Q: What does ML-r2SCAN+rVV10 give for HgAl4Be2Zr2K4Se15 (space group C2/m)?
A: The estimated band-gap energy (incl. SOC) is 1.35 eV.

Task: estimate the ML-r²SCAN result for CeAuGe (space group P63/mmc).
Answer: estimated band-gap energy (incl. SOC) 0.00 eV